Surrogate-model predictions

Formula, Symmetry, Case, Functional, Remark, Result
diamond cubic Si, Fd-3m, "complex of a chlorine interstitial and an extra, interstitial chromium atom", surrogate HSE06, -, complex binding energy for total charge 0 1.07 eV
AlAs, F-43m, "Zr(i)^+1, zinc-blende", estimated HSE06, -, activation energy for migration 2.26 eV
wurtzite AlN, P63mc, "Ga on Al's site next to interstitial vanadium (V, which isn't a vacancy)", ML-predicted DFT-HSE06, shallow levels aren't counted, trap level E_t − E_v (+1/0) 4.16 eV
4H-SiC, P63mc, "vacancy of C next to interstitial vanadium (V, which isn't a vacancy)", ML-predicted DFT-HSE06, shallow levels aren't counted, transition level above valence band (+1/0) 1.85 eV
hafnon (HfSiO4), -, Be atom occupying a Si site next to a vacant Si site, ML-estimated HSE06, -, "energy lowering upon pairing, Be_Si(-2) + v_Si(0) → Be_Si–v_Si(-2) 0.42 eV"
sapphire (Al2O3), -, Mg_Al substitutional defect and the Mg-on-Al substitution side by side, ML-HSE06, shallow levels aren't counted, transition level below conduction band (0/-1) 7.21 eV
zinc-blende GaAs, -, complex of magnesium at a gallium site and a manganese interstitial, ML-HSE06, -, binding energy of the complex formed via Mg_Ga(-1) + Mn_i(0) → Mg_Ga–Mn_i(-1) 0.21 eV
"crystalline InGaZnO4, with Ga and Zn ordered in rows", -, K at a site normally held by Ga and Re at a site normally held by Zn on neighbouring sites, ML-HSE06, -, fixed-charge binding energy (q = +1) 1.97 eV